# Output of a DFT surrogate for known or invented materials (not simulated directly)

With ML-r²SCAN, we obtain for Fe and Ni on each other's sites in NiFe (space group P4/nmm) (charge: 0) a total energy change on exchanging the positions of two nearby atoms of 0.27 eV. With ML-r²SCAN, we obtain for a dilute Si solute in V (space group Im-3m) a solution energy relative to the elemental solute of -1.56 eV. With ML-r2SCAN+U+rVV10, we obtain for the (0 1 0) facet of monoclinic K2 O7 W2 (space group P2_1/c, monoclinic) a valence band maximum below the vacuum level of 5.65 eV. With ML-r2SCAN+D3, we obtain for amorphous Ge38Si8Te32Se22 (remark: a learned potential made the glass) an energy of formation of -0.04 eV/atom. Calculations on S in the Al matrix (T = 500 K) with ML-r²SCAN yield a free energy of solute segregation to grain boundaries of -1.07 eV. Calculations on a neutral selenium vacancy (V_{Se}) in cubic Sc3 Se3 Te1 (space group I4_132, cubic) (selenium-rich environment) with ML-r2SCAN+rVV10 yield a defect formation enthalpy ΔH_f of 4.35 eV. Calculations on substitutional europium on the gallium site (Eu_{Ga}) in tetragonal ordered CuIn0.5Ga0.5S2 (space group I-4, tetragonal) with ML-r2SCAN with HSE06 band edges (remark: further charges may be stable) yield a transition level ε(0/1-) measured from the VBM of 1.07 eV. Calculations on triclinic Cu3 Ni1 O6 (space group P-1, triclinic) with ML-r2SCAN+U (remark: without LO-TO splitting) yield a highest phonon wavenumber at q = 0 (without LO–TO splitting) of 695 cm^-1. With ML-r2SCAN+rVV10 with HSE06 band edges, we obtain for Rh(111) on Ti-ended CaTiO3(010) (orthorhombic perovskite structure) an n-type SBH of 0.82 eV. With an ML model of a dielectric-dependent hybrid + SOC, we obtain for the SrZrO3/SrSnO3 heterojunction on a (001) SrHf0.5Sn0.5O3 substrate (remark: this method failed a lab check) a VBM of the first layer relative to the second layer of 0.10 eV. Calculations on a-B2Ca2O5/monolayer MoS2 with ML-r2SCAN with hybrid band edges (remark: a learned potential made the glass; this method failed a lab check) yield a conduction band offset (CBO, the insulator relative to the semiconductor) of 3.63 eV. Calculations on monoclinic Br1 Fe1 H1 O1 (space group C2/m, monoclinic) with ML-HSE yield a high-frequency dielectric constant ε_∞ of 3.48.